Formula; Theory; Remark; Result
Hf (0001)/GaPO4 (01−12); ML-r2SCAN+rVV10; this method failed a lab check; separation work 2.80 J m-2
amorphous SiO2/HfO2 with an oxide layer of 50% Ca and 50% La; ML-DFT (r2SCAN); "a learned potential made the glass; this method failed a lab check; the HfO2 is largely crystalline"; Vth shift -0.789 V
tetragonal W5Si3 (100)/tetragonal GeO2 (100) Schottky contact; ML-r2SCAN+rVV10 with HSE06 band edges; this method failed a lab check; φBn 0.05 eV
Cd0.6875Zn0.3125Se/In0.0625Al0.9375As0.625Sb0.375 interface (substrate: InP(001)); ML-HSE06 with spin–orbit coupling; this method failed a lab check; conduction band offset ΔEc (positive if lower in Zn0.3125Cd0.6875Se) 0.90 eV